Estimates, from a fitted model

ML-estimated bulk modulus K [GPa]
Zn0.7Fe0.3Se: 57
Cr1.9Mn0.1N: 255
EuNi1.87Co0.13As2: 69
Zn3Bi2: 46.4
LaRu4Si12: 168
CrH2: 100
BaMnH9 (P63/mmc): 27.1
Au2Hf3P4: 135